Estimates, from a fitted model

Columns: ML-estimated Debye temperature [K]; ML-estimated shear modulus G [GPa]
DyPtP 270 55
B4 V1 1200 230
Cr2 S4 Si1 350 33
Ir1 La2 O6 Y1 370 57
Bi3Ca3.35Ce0.594Gd0.066 190 23
Ge3 Lu1 290 45
NbTaTiVN 390 100
Cu1 La1 Si3 420 57